Task: estimate the ML-DFT-HSE06 result for the Ca2Cr2(B2O5)(BO3)2(010) surface (P-1) (from the bulk band edges).
Answer: ionization energy 6.67 eV

Q: What does ML-DFT-r2SCAN give for the PbNd2O4(110) surface (Ama2)?
A: The surface energy is 0.74 J/m².

Task: estimate the ML-DFT-r2SCAN result for a (110) slab of Mn2As2O7 (manganese pyroarsenate) (P21/c) (from the bulk band edges).
Answer: ionization energy 6.31 eV

Task: estimate the ML-r2SCAN+U result for Sr4FeMoO8 (Cc).
Answer: bulk modulus 119 GPa